Estimates from a network trained on simulations for possibly hypothetical materials (not calculations):

## InGaAs₂ (110) contacted by Lu₅Si₃
ML-r²SCAN results
interfacial energy σ: -0.62 J/m²

## ZnO (10-10) contacted by ScPt
ML-r²SCAN results
interfacial energy σ: -2.80 J/m²

## Gd on CdTe(001)
ML-r²SCAN results
interfacial energy σ: -2.01 J/m²

## BP (110) contacted by Cd
ML-r²SCAN results
interfacial energy σ: 1.59 J/m²

## Ga₂AsSb (110) contacted by CuTe
ML-r²SCAN results
interfacial energy σ: 0.32 J/m²

## InGaP₂ (001) contacted by Hf₅Ge₃
ML-r²SCAN results
interfacial energy σ: -0.10 J/m²

## AlGaSb₂ (001) contacted by Pt
ML-r²SCAN results
interfacial energy σ: -2.50 J/m²

## InAlAs₂ (110) contacted by NiSi
ML-r²SCAN results
interfacial energy σ: 1.25 J/m²

## AlGaAs₂ (001) contacted by MgIr₂
ML-r²SCAN results
interfacial energy σ: 0.64 J/m²

## 4H-SiC (000-1) contacted by Ag
ML-r²SCAN results
interfacial energy σ: 2.08 J/m²

## InP (110) contacted by ScPt
ML-r²SCAN results
interfacial energy σ: 0.15 J/m²

## AlSb (001) contacted by ScSi
ML-r²SCAN results
interfacial energy σ: 0.51 J/m²